According to ML-r²SCAN+D3, Ge–Si–Te–Se glass (3 at.% Ge, 25 at.% Si, 53 at.% Te and 19 at.% Se) (remark: a learned potential made the glass) has a ΔE_f of -0.1 eV/atom.